Rough figures, taken from calculations and perturbed at random

approximate HSE06 run on bixbyite In2O3 (Ia-3), first-neighbour pair formed by Ga at a site normally held by In and C at a site normally held by O finished: transition level above valence band (+4/+3) = 2.22 eV
approximate HSE06 run on silicon, first-neighbour pair formed by an interstitial N atom and Bi substituting for Si finished: ε(+2/+1) referenced to the valence band edge = 0.4 eV
approximate HSE06 run on monoclinic HfO2, Sr_Hf substitutional defect and Y occupying one Hf site on neighbouring sites (remark: the host may rearrange around Sr_Hf–Y_Hf(0); the host may rearrange around Sr_Hf–Y_Hf(-1)) finished: 0/-1 ionization level above the VBM = 0.75 eV